A machine-learned model estimated all of the following values to approximate the stated functional; they are not calculations or measurements. Some random noise has been added.

Evaluating the total binding energy (fully separated minus clustered, neutral charge states throughout) for a complex of one vacancy and one C and three Ge on adjoining lattice sites in Si (Fd-3m) with ML-estimated HSE06 gives 1.8 eV.
When a defect pair in α-Al2O3 with substitutional H on the O site next to interstitial Al is treated with ML-estimated HSE06, the defect binding energy (pair and separate parts all uncharged, positive means bound) is about 1.49 eV.
Q: What is the ML-estimated r2SCAN+rVV10 work of separation (relaxed, with the impurity staying on whichever surface gives the lower energy) for CuZn(110) on La2O3(0001) (A-type sesquioxide structure) with a sheet density of 6.4e14 Si atoms per cm² between them (remark: this method failed a lab check: a work of adhesion's change between two substrates)? A: 1.0 J/m2.
With exchange and correlation described by ML-estimated HSE06, the binding energy for the nearest-neighbour pair of one Hf atom in an interstitial position and one O atom in an interstitial position in monoclinic HfO2 (remark: all defects neutral) is 5.26 eV.
For reference, the ML-estimated HSE06 neutral complex binding energy for the Pd_i defect directly beside one H atom in an interstitial position in rutile SnO2 is 0.2 eV.
In the case of the 1NN complex of substitutional Cd on the Ge site with Ru on the Ge sublattice in SiGe, ordered as zinc blende (the real alloy is random) (remark: all defects neutral), the binding energy from ML-estimated HSE06 is 0.6 eV.
The ML-estimated HSE06 functional places the neutral-pair binding energy (positive when the pair is more stable than its separate neutral parts) for a pair of adjacent defects in zinc-blende AlAs comprising one Sn atom in place of a host Al atom and the As vacancy at 1.4 eV.
The value we adopt for the ML-estimated HSE06 pairwise binding energy of a single Ti interstitial paired with a single Ag interstitial at nearest-neighbour distance in germanium (remark: all defects neutral) is 0.6 eV.
In this work, the interstitial trapping energy for the defect in silicon made by adding Mn at an interstitial site to a dopant-vacancy complex of composition Bi4V (remark: all defects neutral) at the ML-estimated HSE06 level is 0.8 eV.
For reference, the ML-estimated HSE06 pair binding strength (energy by which the neutral pair lies below its separate neutral constituents) for the nearest-neighbour pair of a single Hf interstitial and a single C atom replacing P in zinc-blende InP is 2.1 eV.
Result for the TaSi2/SiGe(110) interface with an interstitial Li atom (remark: an idealized interface), ML-estimated r2SCAN level, best-site segregation energy: -0.8 eV.
Turning to monolayer MoSe2 containing an adsorbed Fe atom and a single Al adatom as nearest neighbours (remark: all defects neutral), the ML-estimated HSE06 pairwise binding energy amounts to 1.4 eV.
ML-estimated r2SCAN predicts the work of separation after relaxation for N-ended Ti3AlN(001) (antiperovskite structure) covered first with Cl at an areal density of 4.5 nm^-2 and then with Pb(001) (remark: not checked against measurements) to be 0.0 J/m2.
For one W atom in an interstitial position at the interface of Pt2Ge on Ge(001) (remark: an idealized interface), ML-estimated r2SCAN gives the interfacial segregation energy as about -3.1 eV.
Entry for the Mg-on-Si substitution at an interface site in the Ni2B/Si(001) stack (remark: an idealized interface): ML-estimated r2SCAN energy of segregation (dopant at the optimal interface site minus dopant in the semiconductor) = -2.9 eV.
With ML-estimated r2SCAN, the relaxed separation work (lower of the values for leaving the impurity on the film or on the substrate) for Ti(0001) deposited over 1.3e15 atoms/cm² of H on VSi-ended A15-type V3Si(001) (remark: not checked against measurements) is 3.0 J/m².
The ML-estimated HSE06 result for the pair binding energy (neutral charge states, negative if unbound) of Bi occupying one In site with H at an interstitial site as its nearest neighbour in InGaAs2 (P-4m2) is 1.1 eV.
